# Properties predicted by machine learning for possibly hypothetical materials (not simulated directly)

CoSiGe3Te9Ir (space group #51)
functional: ML-r2SCAN+rVV10
density of states at the Fermi level with spin-orbit coupling: 0.24 per eV per atom

Sc6Mg5Sn (space group #65)
functional: ML-r2SCAN
resistivity–mean free path product (ρλ): 22 ×10⁻¹⁶ Ω m²

ZnInAlSSe3 (space group #1)
functional: ML-r2SCAN+rVV10 and r2SCAN
highest thickness coupling coefficient k_t²: 0.9 %

RbYb(BH4)4 (space group #15)
functional: ML-r2SCAN
estimated change in the smallest direct energy gap per unit volumetric strain: 0.1 eV

Rb2Fe2Cl7 (space group #12)
functional: ML-r2SCAN+U+rVV10
density of states effective mass for electrons: 13 m0

KNa2AgBr4 (space group Cmcm)
functional: ML-r2SCAN+rVV10 shifted to the HSE06 gap
linear absorption coefficient (direct transitions, 589 nm): 0 per μm

SrZr3S4F6 (space group #225)
functional: ML-r2SCAN
universal elastic anisotropy index: 0.15

TaWRe2 (space group #225)
functional: ML-r2SCAN
lowest plasmon energy ħω_pl: 18 eV

RuPt3 (space group #123)
functional: ML-r2SCAN
633 nm reflectance: 79 %

ScWC2 (space group #166)
functional: ML-r2SCAN
solar absorptance of an opaque sample: 50 %

Zn4Ce4Al4Ge3SiO24 (space group R3)
functional: ML-r2SCAN+U
site magnetic moment (max.): 0.9 μ_B

Rb4Li5Cr3Cd2Cl12F8 (space group #65)
functional: ML-r2SCAN+U
hole effective mass along c: 8 m0

Sr3Sn2Mg2 (space group #139)
functional: ML-r2SCAN
elastic modulus c66: 30 GPa

Na2CdPuF8 (space group #119)
functional: ML-r2SCAN
cell volume per atom: 13 Å³/atom

Al8ZnIn3Ga24Au8 (space group #216)
functional: ML-r2SCAN
magnetic moment per atom: 0.00 Bohr magnetons per atom

Rh8GaTe2 (space group #12)
functional: ML-r2SCAN
solar absorptance of an opaque sample: 34 %